ML-r²SCAN gives Tl dissolved in Co at 800 K a ΔG_seg at grain boundaries of -0.91 eV.
ML-r²SCAN predicts that Ag4Au3Ge (Immm) has an estimated energy band gap of 0.00 eV.
ML-r²SCAN predicts that a-Ca0.79Zr0.11N0.1 (remark: a learned potential made the glass) has a formation energy per atom of -0.12 eV per atom.
ML-DD-RSH-CAM gives S on Mg's site in MgS (P63mc) (remark: further charges may be stable) a (+1/0) donor level above the valence band of 1.81 eV.
an ML model of a dielectric-dependent hybrid + spin-orbit coupling predicts that La0.5Bi0.5Lu0.5Y0.5O3/CaSnO3 on PrScO3(001) (remark: this method failed a lab check) has a conduction band step from La0.5Bi0.5Lu0.5Y0.5O3 to CaSnO3 of -1.09 eV.
ML-RPBE gives the (001) surface plane of SiY4Zr3 (Imm2) a RPBE-calculated oxygen adsorption energy ΔE_O* of -3.08 eV.
ML-HSE06 gives H4K3Rb (I4/mmm) an estimated energy band gap of 4.12 eV.
ML-PBEsol gives Pu3ZnNi2B6Ru9 (P-3m1) an E_form of -0.33 eV per atom.
ML-r²SCAN predicts that amorphous Hf58Y27Zr15 oxide (remark: a learned potential made the glass) has a dielectric constant κ (static) of 20.1.
ML-r²SCAN predicts that Cd dissolved in Cu at 450 K has a ΔG_seg at grain boundaries of -0.52 eV.
ML-r2SCAN with HSE06 band edges predicts that a LaS/O-terminated diamond(110) Schottky junction (remark: this method failed a lab check) has an electron Schottky barrier of 3.31 eV.
ML-HSE06 gives the (010) surface of Sr3WO6 (P21/c) (from the bulk band edges) an ionization potential of 6.83 eV.
ML-r2SCAN with HSE06's shift gives amorphous Sb54Ag18Ga14W14 oxide (remark: a learned potential made the glass; this method failed a lab check) an estimated Tauc-plot optical bandgap of 3.20 eV.
ML-r2SCAN+rVV10 with HSE06 band edges gives the Ni(001)/monazite-type LaPO4(010) interface an electron Schottky barrier of 3.55 eV.
ML-r2SCAN with HSE06 band edges gives S on Ge's site in SrCa2GeS4 (Pm) (in the growth that favours it most) (remark: further charges may be stable) an E_form (EF at midgap) of 1.67 eV.
ML-r²SCAN gives Co15FeGa2Ti2Y2 (R-3m) a plasma frequency of 2.77 eV.
ML-r2SCAN+rVV10 with HSE06 band edges gives monolayer phosphorene on Co(10-10) (remark: this method failed a lab check) an electron Schottky barrier of 0.61 eV.
ML-r2SCAN+rVV10 predicts that C6H2CdN2O4 (P2_1/c) has an E_form of -0.49 eV per atom.
ML-r²SCAN predicts that Sr on diamond(111) has an interfacial energy γ of 3.20 J m-2.
ML-r²SCAN predicts that LaBS3 (Pna21) (at 300 K) has a lattice contribution to thermal conductivity in the isotopically pure limit of 1.61 W/m-K.
ML-HSE06 gives Ba6La3O (Cmc2_1) an estimated energy band gap of 0.00 eV.
ML-r2SCAN+rVV10 predicts that Al3Mn18Sb3Se22 (R-3m) has an estimated energy band gap of 0.25 eV.
ML-r2SCAN with HSE06's shift gives a-Ba0.43Te0.39Zn0.13Nb0.05O1.465 (remark: a learned potential made the glass; this method failed a lab check) an estimated Tauc-plot optical bandgap of 3.87 eV.
ML-r2SCAN+rVV10 with HSE06 band edges predicts that tetragonal PrOCl(001)/trigonal CdAs2O6(10-12) (remark: 4f levels left out) has a valence band step from CdAs2O6 to PrOCl of 1.13 eV.